Within ML-r²SCAN+rVV10 with HSE06 band edges, R-3m AgScO2(01-12) covered by Pm-3m ScPt(110) (remark: this method failed a lab check) is found to have an n-type Schottky barrier of 0.92 eV.
CuAsPd7Au2Se8 [Pbam, No. 55] was studied in ML-r²SCAN+rVV10, where its Drude plasma frequency equals 1.54 eV.
Within ML-r²SCAN+rVV10 with HSE06 band edges, Fd-3m Si(110) with a P21/m PbTi3O7(100) overlayer, lattice match 3 is found to have a VBM of PbTi3O7 relative to Si of -1.77 eV.
Cu at infinite dilution in C [P63/mmc, No. 194] was studied in ML-r²SCAN+rVV10, where its solution enthalpy referenced to the pure solute element equals 6.87 eV.